1. Tm2CdS4 (space group No. 11): ML-r2SCAN+rVV10 lattice contribution to the thermal conductivity at 300 K (directional average, single isotope per element, r2SCAN + BTE) 2.3 W/(m·K)
2. Cd2UO2(VO4)2 (space group P-1), at 300 K: ML-DFT-r2SCAN k_L (no isotope scattering) 1.5 W/(m·K)
3. thorium dinitride (space group No. 205), temperature: 300: ML-DFT-r2SCAN lattice contribution to the thermal conductivity at 300 K (directional average, single isotope per element, r2SCAN + BTE) 12 W/(m·K)
4. Zr2Co2PbTe (space group No. 122), temperature: 300: ML-r2SCAN+rVV10 lattice contribution to the thermal conductivity at 300 K (directional average, single isotope per element, r2SCAN + BTE) 15 W/(m·K)
5. CaGa2S4 (space group P42/nmc), at 300 K: ML-r2SCAN+rVV10 k_L (no isotope scattering) 4 W/(m·K)
6. SrCaZnSbAs (space group No. 36), 300 K: ML-r2SCAN+rVV10 k_L (no isotope scattering) 2.0 W/(m·K)
7. Ba7Ta(BO3)6 (space group No. 159), 300 K: ML-DFT-r2SCAN k_L (no isotope scattering) 1.0 W/(m·K)
8. Na6SrBr8 (space group No. 225), 300 K: ML-DFT-r2SCAN k_L (no isotope scattering) 0.9 W/(m·K)
9. MgGeSb2 (space group No. 122), temperature: 300: ML-r2SCAN+rVV10 lattice contribution to the thermal conductivity at 300 K (directional average, single isotope per element, r2SCAN + BTE) 9 W/(m·K)
10. ordered Hg0.5Mg0.5Te (space group No. 160), 300 K: ML-r2SCAN+rVV10 k_L (no isotope scattering) 1.5 W/(m·K)
11. Ac7YBr8O8 (space group No. 147), 300 K: ML-r2SCAN+rVV10 k_L (no isotope scattering) 2.0 W/(m·K)
12. Cs5KTi2O7 (space group No. 4): ML-DFT-r2SCAN lattice contribution to the thermal conductivity at 300 K (directional average, single isotope per element, r2SCAN + BTE) 0.5 W/(m·K)
13. TaAg3SeO3 (space group No. 215): ML-DFT-r2SCAN lattice contribution to the thermal conductivity at 300 K (directional average, single isotope per element, r2SCAN + BTE) 0.8 W/(m·K)
14. Rb2TlI3 (space group No. 12), temperature: 300: ML-r2SCAN+rVV10 lattice contribution to the thermal conductivity at 300 K (directional average, single isotope per element, r2SCAN + BTE) 0.4 W/(m·K)
15. Cu2ZnGeO4 (space group No. 10), temperature: 300: ML-DFT-r2SCAN lattice contribution to the thermal conductivity at 300 K (directional average, single isotope per element, r2SCAN + BTE) 16 W/(m·K)
16. lanthanum gallium oxide (space group No. 167): ML-DFT-r2SCAN lattice contribution to the thermal conductivity at 300 K (directional average, single isotope per element, r2SCAN + BTE) 4 W/(m·K)